## Ba₂ZnAs in #38
ML-r²SCAN+rVV10 results
shear wave velocity: 1.80 km/s